To the reader: each result here is what a machine-learned model estimates the named functional would give, not a calculation or measurement. Some random noise has been added.

This section concerns the 1NN complex of a single Zr interstitial with Pd occupying one Mo site in bulk 2H-MoS2, whose binding energy (cost of moving the two defects far apart, all species neutral) in ML-HSE06 is 2.3 eV.
Within ML-r2SCAN, the energy of segregation (dopant at the optimal interface site minus dopant in the semiconductor) for substitutional Sb on the Si site at the interface of Lu on Si(111) (remark: an idealized interface) comes to about -1.6 eV.
At the ML-HSE06 level, the binding energy (cost of moving the two defects far apart, all species neutral) for Zr on the Al sublattice in the first coordination shell of S substituting for O in Al2O3 (R-3c) is -0.08 eV.
If ML-r2SCAN is used for one Hf atom in an interstitial position sitting between the ErSi film and the Si(110) surface (remark: an idealized interface), the resulting best-site segregation energy is about -1.4 eV.
For interstitial Na and the O-on-C substitution in adjacent positions in the 4H-SiC lattice, the neutral-pair binding energy (positive when the pair is more stable than its separate neutral parts) at the ML-HSE06 level of theory is 1.9 eV.
Note on Si (Fd-3m) with Hf at an interstitial site sitting right next to the Pd_Si substitutional defect: neutral-pair binding energy with ML-HSE06 is about 1.9 eV.
What does ML-HSE06 give for the defect-pair binding energy (all species neutral, positive for attraction) of InP (F-43m) with the Sc_i defect sitting right next to Re on the In sublattice? 1.0 eV.
Method: ML-r2SCAN; property: segregation energy (dopant energy at the best interface site minus that inside the semiconductor); structure: a single Nb interstitial located at the Si(001)/ZrAg boundary (remark: an idealized interface); value: about -2.5 eV.
For an interstitial Ta atom at the plane of contact between K and Si(111) (remark: an idealized interface), ML-r2SCAN gives the solute segregation energy (energy with the dopant at its preferred interface site less that with it in the semiconductor) as -1.5 eV.
For the binding energy (separated minus paired, all defects neutral) of the nearest-neighbour pair of N occupying one Se site and Au on the Zn sublattice in ZnSe (F-43m), ML-HSE06 yields 0.3 eV.
We consider the TiN(001)/La-ended La2SiO5(010) (X1 oxyorthosilicate structure) boundary decorated with O at 9.7 atoms per nm² (remark: this method failed a lab check: a work of adhesion's change between two substrates), for which the ML-r2SCAN+rVV10 film-substrate work of separation (including relaxation, with the impurity remaining on the surface where it is more stable) is 1.5 J/m².
Property: interstitial trapping energy; system: the defect in Ge made by adding an extra Zn atom between lattice sites to the dopant-decorated vacancy C4V (remark: all defects neutral); ML-HSE06 value: 4.5 eV.
For reference, the ML-HSE06 defect binding energy (pair and separate parts all uncharged, positive means bound) for the nearest-neighbour configuration of the Mo_i defect and interstitial Ru in Ge is 1.2 eV.
The table lists the ML-r2SCAN work of separation (relaxed, with the impurity staying on whichever surface gives the lower energy) for W-ended CuAl2-type W2B(001) covered first with 1.0e15 atoms/cm² of H and then with Mg(0001) (remark: not checked against measurements) as 1.8 J/m².
ML-r2SCAN+rVV10 puts the relaxed work of separation for Pt(111) on corundum-type Al2O3(0001) with C impurities at 1.0e15 cm⁻² trapped beneath the film (remark: this method failed a lab check: a work of adhesion's change between two substrates) at about 0.9 J/m2.
For a system consisting of Re(0001) on Si3N4(0001) (β-silicon nitride structure) with B at 1/4 monolayer coverage where the two meet (remark: this method failed its lab check), the ML-r2SCAN+rVV10 impurity-modified work of separation is 3.91 J/m².
